{"compound": "glassy 50.5Y₂O₃-43.7Ta₂O₅-5.8TiO₂ (mol%)", "method": "ML-r2SCAN+rVV10", "remark": "a learned potential made the glass", "formation energy E_f [eV atom⁻¹]": -3.50}
{"compound": "CaLa₄Si₂", "space_group": "C2/c", "method": "ML-DFT-PBEsol", "ΔHf [eV atom⁻¹]": -0.42}
{"compound": "melt-quenched amorphous Co₅₄Zr₁₉Ta₁₇Fe₁₀", "method": "ML-DFT (r2SCAN)", "remark": "a learned potential made the glass", "mass density [g/cm3]": 10.02}
{"compound": "As₂OS₂ (011) surface", "space_group": "P1̄", "method": "ML-r2SCAN+rVV10", "E_vac − E_VBM [eV]": 5.97}
{"compound": "MgZn3BeSe5", "space_group": "P3m1", "method": "ML-DFT (r2SCAN)", "r2SCAN-calculated ε_inf": 5.72}
{"compound": "film of fcc Pt(111) on rhombohedral CaSnF₆(011̄2)", "method": "ML-r2SCAN+rVV10 with HSE06 band edges", "remark": "this method failed a lab check", "n-type barrier height [eV]": 2.04}
{"compound": "ZnNH₃GeO₃", "space_group": "Pna2₁", "system": "Zn-site Ir", "method": "ML-hybrid DFT (HSE06)", "remark": "further charges may be stable", "(0/−) defect level above the top of the valence band [eV]": 3.96}
{"compound": "film of a-Mg₀.₇Y₀.₃O₁.₁₅ on GaN", "method": "ML-r2SCAN with hybrid band edges", "remark": "a learned potential made the glass; this method failed a lab check", "ΔEc (insulator minus the semiconductor) [eV]": 1.06}
{"compound": "BeZn₆Ho₆Si₅", "space_group": "P31m", "method": "ML-DFT (r2SCAN)", "ΔHf [eV atom⁻¹]": -0.61}
{"compound": "ZrIn₂CaO₆", "space_group": "R3", "system": "Zr vacancy hopping, ion charge: 2, path: the easiest", "method": "ML-HSE06 on a learned potential's paths", "migration barrier [eV]": 2.99}
{"compound": "Hg3BeS4", "space_group": "P-43m", "system": "(100) surface, from the bulk band edges", "method": "ML-hybrid DFT (HSE06)", "E_vac − E_VBM [eV]": 5.97}
{"compound": "monoclinic Al₂O₃(100) deposited on orthorhombic PdS₂(001)", "method": "ML-r2SCAN+rVV10 with HSE06 band edges", "valence band offset Ev(film) − Ev(substrate) [eV]": -2.54}
{"compound": "Cr₂MnNa₂O₆", "space_group": "C2/m", "method": "ML-r2SCAN+U", "mh* [m0]": 6.2}
{"compound": "Cu₂Ga (112̄4) surface", "space_group": "P6/mmm", "method": "ML-DFT (r2SCAN)", "surface energy [J m-2]": 1.13}
{"compound": "β-(InₓGa₁₋ₓ)₂O₃ (x = 0.125)/β-AlGaO₃ heterojunction on β-Al₀.₂₅In₀.₂₅Ga₁.₅O₃(010)", "method": "an ML model of a dielectric-dependent hybrid with spin–orbit coupling", "remark": "this method failed a lab check", "conduction band offset Ec(second layer) − Ec(first layer) [eV]": 1.25}
{"compound": "melt-quenched amorphous W₄₈Fe₅₂", "method": "ML-DFT (r2SCAN)", "remark": "a learned potential made the glass", "formation energy E_f [eV atom⁻¹]": 0.36}
{"compound": "MgCd2GeTe2S2", "space_group": "P3m1", "method": "ML-r2SCAN+rVV10", "estimated band gap Eg [eV]": 0.83}
{"compound": "PbSnO₃/Ba₀.₅Pb₀.₅Zr₀.₇₅Ti₀.₂₅O₃ heterojunction on PbZr₀.₅Sn₀.₅O₃(001)", "method": "an ML model of a dielectric-dependent hybrid with spin–orbit coupling", "remark": "this method failed a lab check", "valence band offset Ev(first layer) − Ev(second layer) [eV]": 0.03}
{"compound": "monoclinic NbTe₂(201̄)/tetragonal CuAl₂(110) stack", "method": "ML-r2SCAN+rVV10", "remark": "this method failed a lab check", "work of separation [J m-2]": 0.89}
{"compound": "BiPSe₄ bilayer", "method": "ML-r2SCAN+rVV10", "remark": "this method failed a lab check", "work of separation [J m-2]": 0.250}
{"compound": "Sn₂Al₂O₇", "space_group": "C2/m", "method": "ML-DFT (r2SCAN)", "G [GPa]": 62}
{"compound": "ML phosphorene supported on NiTe₂", "method": "ML-r2SCAN+rVV10", "rigid work of separation [J m-2]": 0.34}
{"compound": "a-SiO₂/a-HfO₂ interface with RbO_x interlayer (Rb dose 10.9×10¹⁴ cm⁻²)", "method": "ML-DFT (r2SCAN)", "remark": "a learned potential made the glass; this method failed a lab check; the HfO2 is largely crystalline", "ΔVT [V]": -2.192}
{"compound": "InₓGa₁₋ₓAs (x = 0.9375)/CdSe heterojunction on ZnTe(001)", "method": "ML-HSE06 with spin–orbit coupling", "remark": "this method failed a lab check", "valence band offset Ev(first layer) − Ev(second layer) [eV]": 0.78}